A fitted model's guesses for materials that may not exist (not first-principles results).

Calculations on TmMoO4Cl (#12) with ML-DFT-HSE06 (remark: 4f levels left out) yield an estimated band gap of 3.78 eV.